# Approximate values from a learned model (not simulated directly)

[ML-r2SCAN+rVV10] Ac2ScIn3Te6 (space group C2/m): transverse sound speed = 1.7 km/s
[ML-DFT-r2SCAN] rhombohedral Sc4NiRh2Pd (space group R-3m): transverse sound speed = 2.5 km/s
[ML-r2SCAN+rVV10] rhombohedral Si3P2H8C9F2 (space group R-3): transverse sound speed = 2.3 km/s
[ML-r2SCAN+rVV10] CsMgPS4 (space group Pnma): transverse sound speed = 1.8 km/s
[ML-DFT-r2SCAN] monoclinic Sr3Cu2P4 (space group C2/m): transverse sound speed = 3.0 km/s
[ML-DFT-r2SCAN] Ga5Sn3 (space group P63/mcm): transverse sound speed = 1.3 km/s
[ML-r2SCAN+rVV10] monoclinic MnIn4H14N8O6 (space group C2/c): transverse sound speed = 2.3 km/s
[ML-DFT-r2SCAN] tetragonal WCrAl2 (space group P4mm): transverse sound speed = 3.7 km/s
[ML-DFT-r2SCAN] trigonal Cs5S8 (space group P3m1): transverse sound speed = 1.3 km/s
[ML-DFT-r2SCAN] ZnGe6AsP (space group P4mm): transverse sound speed = 3.1 km/s
[ML-DFT-r2SCAN] orthorhombic Ti7GaSi2 (space group Cmme): transverse sound speed = 3.8 km/s
[ML-DFT-r2SCAN] tetragonal Zn12Bi (space group I4/mmm): transverse sound speed = 1.5 km/s
[ML-DFT-r2SCAN] monoclinic MgAu4Ge (space group C2/m): transverse sound speed = 1.18 km/s
[ML-r2SCAN+rVV10] triclinic Sc4In4Se9S3 (space group P1): transverse sound speed = 2.0 km/s
[ML-DFT-r2SCAN] tetragonal LaU3Ti3AlAs4 (space group I4/mmm): transverse sound speed = 2.6 km/s
[ML-DFT-r2SCAN] monoclinic Ca2MgTeO6 (space group C2/m): transverse sound speed = 3.9 km/s